formula	functional	remark	result
Al0.8125Ga0.1875P/AlAs on GaAs(001)	ML-HSE06 with spin–orbit coupling	this method failed a lab check	Ev(Al0.8125Ga0.1875P) - Ev(AlAs) -0.23 eV
InxAl1−xN (x = 0.375)/InxGa1−xN (x = 0.25), pseudomorphic on AlN(10−10)	ML-HSE06 with spin–orbit coupling	this method failed a lab check	Ev(In0.375Al0.625N) - Ev(In0.25Ga0.75N) -0.24 eV